Surrogate-model predictions

[ML-HSE06] Cu2O (space group Pn-3m), Hf on interstitial sites carrying total charge +4, cuprite: hopping barrier for long-range diffusion = 1.11 eV
[ML-predicted HSE06] GaN, F in interstitial configuration [+1], wurtzite: migration barrier = 2.34 eV
[ML-r2SCAN] rhombohedral LaAlO3, Br atom at an interstitial site carrying total charge +1: kinetic barrier to long-range diffusion = 1.5 eV
[surrogate r2SCAN] HfO2, S_i with charge 0, polar orthorhombic: hopping barrier for long-range diffusion = 0.86 eV
[ML-estimated r2SCAN] TiO2, Zn_Ti + V_Ti complex with charge -6, rutile: migration enthalpy = 1.59 eV
[ML-r2SCAN] diamond, Be_i with charge 0: migration barrier = 1.61 eV
[ML-r2SCAN] AlN, Mn(i) with charge +2, wurtzite: long-range migration barrier = 2.07 eV
[ML-predicted HSE06] WSe2 (space group P63/mmc), Ca migration by the interstitial mechanism, bulk 2H, charge +2: energy barrier for diffusion (excluding formation) = 1.42 eV